Machine-learning estimates, not calculations

| formula | symmetry | system | theory | remark | result |
|---|---|---|---|---|---|
| β-Ga2O3 | - | Ca_Ga substitution paired with Si in place of one Ga atom | ML-predicted HSE06 | shallow levels aren't counted | transition level for +1/0 relative to the VBM 0.53 eV |
| TiN | Fm-3m | Re migration by the vacancy mechanism, rock-salt, on N's site, paired with a vacancy of N | estimated r2SCAN | - | diffusion barrier 3.7 eV |
| monoclinic HfO2 | - | Cr interstitial next to W on the Hf sublattice | estimated HSE06 | shallow levels aren't counted | thermodynamic charge transition level (0/-1) from the valence band 4.56 eV |
| bulk 2H-MoS2 | - | substitutional Te on the S site and one W atom in place of a host Mo atom on neighbouring sites | ML-estimated HSE06 | - | binding energy for E_F pinned at the valence band's top -0.04 eV |
| litharge-type SnO | - | nearest-neighbor pair of a missing O atom and substitutional Cl on the O sublattice | surrogate HSE06 | shallow levels aren't counted | +3/+1 level relative to the VBM 0.09 eV |
| β-Si3N4 | - | Ge_Si-N_Si complex | surrogate HSE06 | - | binding energy (attraction positive) for Ge_Si(0) + N_Si(-2) → Ge_Si–N_Si(-2) 0.31 eV |
| h-BN | P63/mmc | Al occupying one B site paired with one S atom in place of a host N atom at nearest-neighbour distance | ML-HSE06 | shallow levels aren't counted | transition level above valence band (0/-1) 3.84 eV |
| wurtzite AlN | P63mc | Be_Al-W_Al complex | estimated HSE06 | shallow levels aren't counted | location of ε(+1/0) above the valence band edge 3.03 eV |
| monoclinic ZrO2 | P21/c | Nb on Zr's site next to interstitial Cr | ML-estimated HSE06 | shallow levels aren't counted | E(-1/-2) − E_VBM 5.05 eV |
| c-BAs | - | bromine replacing an arsenic atom next to phosphorus replacing a boron atom | estimated HSE06 | shallow levels aren't counted | (+2/+1) level measured from the valence band maximum 0.86 eV |
| wurtzite ZnO | - | Ge at a site normally held by Zn next to substitutional Ti on the Zn site | ML-HSE06 | shallow levels aren't counted | ε(+4/+2) measured down from the conduction band edge 1.06 eV |
| bixbyite In2O3 | - | complex of the Cl interstitial and the Zn-on-In substitution at nearest-neighbour separation | ML-estimated HSE06 | - | binding energy (positive if they attract) (Zn_In(+1) + Cl_i(+1) → Zn_In–Cl_i(+2)) 0.3 eV |
| theta-Al2O3 | - | C in place of one Al atom next to a Ni_i interstitial | surrogate HSE06 | shallow levels aren't counted | energy of the -1/-2 transition above the valence band top 5.86 eV |
| zinc-blende AlAs | - | single P atom replacing Al in the first coordination shell of In at a site normally held by Al | ML-predicted HSE06 | shallow levels aren't counted | E_C − ε(+2/+1) 0.98 eV |
| bixbyite Sc2O3 | - | Fe at a site normally held by Sc in the first coordination shell of one Na atom in an interstitial position | surrogate HSE06 | shallow levels aren't counted | +3/+2 thermodynamic level (from VBM) 0.24 eV |
| HfZrO4 | Pc | Na interstitial beside a Si atom occupying a Hf site, an ordered alloy | ML-HSE06 | - | energy released by the reaction Si_Hf(0) + Na_i(+1) → Si_Hf–Na_i(+1) 0.82 eV |